crystal  symmetry  method  hole effective mass [m0]
In4SnS7  Pc  ML-r2SCAN+rVV10  2.6
triclinic AsSe2  No. 2  ML-r2SCAN+rVV10  0.7
monoclinic CsAgVBr6  No. 5  ML-r2SCAN+U+rVV10  6
monoclinic Ca3S2Cl2  No. 12  ML-r2SCAN+rVV10  1.4
orthorhombic C3H8MgN2O6  No. 19  ML-r2SCAN+rVV10  10
triclinic K3Cu6Si2Bi3S11  No. 2  ML-r2SCAN+rVV10  2.6
monoclinic C4H10CdN6OS2  No. 13  ML-r2SCAN+rVV10  5
monoclinic ZrHfIr2Bi2  No. 6  ML-r²SCAN  0.5
rhombohedral Fr2NaGa3F12  No. 166  ML-r²SCAN  17
rhombohedral K2YGaCl6  No. 146  ML-r2SCAN+rVV10  2.2
monoclinic Tl2BiYS4  No. 13  ML-r2SCAN+rVV10  0.4
monoclinic ZrNi6O11  No. 9  ML-r2SCAN+U  4